Surrogate-model predictions for known or invented materials (not calculations):

When tetragonal Ac₄Co₄Li₂NSe (I4/mmm) is calculated with ML-r²SCAN, the formation enthalpy is -0.53 eV per atom.

We ran ML-r2SCAN+U on TlMnBiCl6 (P-31c) and found that its formation enthalpy is -1.33 eV per atom.